# Estimates from a network trained on simulations for known or invented materials (not first-principles results)

Crystal	Theory	n-type Schottky barrier height [eV]
calcium(111) on alumina(01−12) (corundum structure)	ML-r²SCAN+rVV10 with HSE06 band edges	2.89
copper(111) on lithium fluoride (001) (rock salt type)	ML-r²SCAN+rVV10 with HSE06 band edges	6.43
Ni(001) on BaO-ended BaTiO3(001) (cubic perovskite structure)	ML-r²SCAN+rVV10 with HSE06 band edges	1.21
Mo(110) on LaPO4(001) (monazite structure)	ML-r²SCAN+rVV10 with HSE06 band edges	2.83
rhodium(001) on YLF(112) (scheelite type)	ML-r²SCAN+rVV10 with HSE06 band edges	4.52
Mo(110) on GaN(10−10) (wurtzite structure)	ML-r²SCAN+rVV10 with HSE06 band edges	1.13
rhodium(111) on alumina(0001) (corundum structure)	ML-r²SCAN+rVV10 with HSE06 band edges	5.66
palladium(111) on calcium titanate (100) (orthorhombic perovskite type)	ML-r²SCAN+rVV10 with HSE06 band edges	0.63